Neural-network predictions

| Formula | Space group | System | Method | Result |
|---|---|---|---|---|
| Sn2Ag4Cd2Na9Cl21 | I4/m | (231) surface | ML-r²SCAN | energy of oxygen adsorption with the regularized-restored SCAN (r²SCAN) functional 2.12 eV |
| PdLi intermetallic | Pnma | (011) surface | ML-r²SCAN | energy of hydrogen adsorption with the regularized-restored SCAN (r²SCAN) functional -0.59 eV |
| SnAsP | I212121 | (013) surface | an ML model of the study of adsorption in HSE06+D4 (starting from r²SCAN+rVV10's structures) | S adsorption energy (HSE06+D4) -0.47 eV |
| Ni16Si7PoO32 | P-43m | (100) surface | ML-RPBE | DFT-RPBE adsorption energy E_ads of H -0.61 eV |
| YScZr2P4 (yttrium scandium zirconium phosphide) | P2/m | (10-2) surface | ML-r²SCAN | energy of carbon adsorption with the regularized-restored SCAN (r²SCAN) functional 3.41 eV |
| Fe3AlSi2 (iron aluminum silicide) | P4/mmm | (112) surface | ML-RPBE | DFT-RPBE adsorption energy E_ads of H -0.53 eV |
| ScHf8TiS12 (scandium hafnium titanium sulfide) | Cm | (001) surface | ML-RPBE | DFT-RPBE adsorption energy E_ads of H -0.54 eV |
| BaSiSe | P4/nmm | (112) surface | an ML model of the study of adsorption in HSE06 (starting from r²SCAN's structures) | HSE06 ΔE_ads(H) -0.04 eV |